Learned estimates of DFT results (not first-principles results)

the InSe (0001) [P63/mmc]/FeSi (100) [P213] heterointerface was studied in ML-r²SCAN+rVV10 with HSE06 band edges, where its valence offset (film less substrate) equals -0.23 eV.
Within ML-r²SCAN+U, the (110) face of InRuO4 (Pnc2) (from the bulk band edges) is found to have an ionization energy of 6.65 eV.
Within ML-r²SCAN, Sr5Mg5Zn2As8 (Pmmn) (calculated at 300 K) is found to have an isotopically pure lattice thermal conductivity of 2.40 W/(m K).
Within ML-HSE06, the (10-11) surface of SrPaMoO6 (P-31c) (from the bulk band edges) is found to have an ionization energy of 5.50 eV.
CaRu2O6 (P-31m) was studied in ML-r²SCAN (remark: without LO-TO splitting), where its highest zone-center phonon equals 670 cm⁻¹.
Lanthanum dissolved at low concentration in Mn (Im-3m) was studied in ML-r²SCAN, where its heat of solution from its element equals 2.37 eV.
Within ML-RPBE, the (010) face of Co3Sb (Pmmn) is found to have an adsorption energy of N by RPBE of 0.10 eV.
SiO2/HfO2 (amorphous, oxide dipole layer with Ti/Cs = 75/25) was studied in ML-r²SCAN (remark: a learned potential made the glass; this method failed a lab check; the HfO2 is largely crystalline), where its threshold shift equals -0.651 V.
FeAsS4 (I-4) was studied in ML-r²SCAN+rVV10, where its shear modulus equals 12.7 GPa.
Within ML-r²SCAN, a neutral Sr vacancy in CaFe2O4-type SrY2O4 (Sr-rich regime) is found to have a formation energy of 8.51 eV.
Within ML-r²SCAN+rVV10 with HSE06 band edges, the Ba2In2O5 (100) [Ima2]/CuAlS2 (103) [I-42d] heterointerface is found to have a valence offset (film less substrate) of -0.39 eV.
Within ML-r²SCAN, the (010) face of MgGaAs (Cmcm) is found to have a surface energy of 0.52 J/m².
glassy Sn–Te–S (5 at.% Sn, 87 at.% Te and 8 at.% S) was studied in ML-r²SCAN+rVV10 (remark: a learned potential made the glass), where its formation energy equals 0.09 eV/atom.
Within ML-r²SCAN, Sr6V2Ga18Ni5Ru3 (R-3m) is found to have a shear modulus of 53 GPa.
Within ML-r²SCAN, Rh3NbTe4 (P-43m) (remark: without LO-TO splitting) is found to have a highest zone-center phonon of 242 cm⁻¹.
The (201) face of SbPS3 (Pnma) was studied in ML-r²SCAN+rVV10, where its surface energy equals 0.22 J/m².